Machine-learning estimates for real and hypothetical materials

* Al$_{3}$Cu$_{4}$Ca$_{2}$ (space group Cmce): ML-r2SCAN free-carrier plasma frequency 4.2 eV
* PdSb$_{2}$/Si(110) Schottky junction, with Cl segregation: ML-r2SCAN interfacial energy 0.6 J/m2
* AlNb$_{3}$ScSi$_{3}$ (space group Pmmm): ML-r2SCAN bulk modulus B 159 GPa
* ZnCaMg$_{2}$Se$_{4}$ (space group I-42m): ML-r2SCAN+rVV10 (remark: without LO-TO splitting) highest Γ-point phonon frequency 295 cm^-1
* Pt$_{3}$Co$_{2}$La$_{8}$ (space group C2/m): ML-r2SCAN predicted energy gap 0.0 eV
* Nb$_{2}$Mn$_{2}$O$_{7}$ (space group C2/m): ML-r2SCAN direction-averaged coefficient of linear thermal expansion (CLTE) at 300 K 4 ppm/K
* interface of Zn$_{x}$Mg$_{1-x}$S (x = 0.625) with AlAs$_{1-x}$Sb$_{x}$ (x = 0.4375), coherently strained to (001)-oriented GaAs: ML-HSE06+SOC (remark: this method failed a lab check) VBO (first layer relative to the second layer) -2.1 eV
* Rh$_{8}$Ir$_{10}$FeGa$_{7}$Ti$_{7}$ (space group I-4m2): ML-r2SCAN formation energy from the elements -0.8 eV per atom
* amorphous Pt$_{40}$Cu$_{5}$Si$_{55}$ (ρ = 2.618 g/cm³): ML-r2SCAN+rVV10 (remark: a learned potential made the glass) energy of formation from the elements -0.4 eV per atom
* MgSc$_{2}$Ge (space group Fm-3m): ML-r2SCAN bulk modulus B 71 GPa
* Ba$_{6}$Ga$_{10}$Al$_{2}$O$_{25}$(100) (space group C2): ML-r2SCAN surface formation energy 1.1 J/m2
* Cu3Sn2HgSb3As (space group P4/mmm): ML-r2SCAN+rVV10 bulk modulus B 71 GPa